Surrogate-model predictions

According to ML-estimated r²SCAN+rVV10, Nb₃Se₄(101̄0) [P6₃/m] on top of Cu(100) [Fm3̄m] has an ideal work of separation of 1.61 J m-2. According to ML-estimated r²SCAN+rVV10, Ti₃O(0001) [P3̄1c] on top of HgPo(100) [Fm3̄m] has an ideal work of separation of 2.95 J m-2.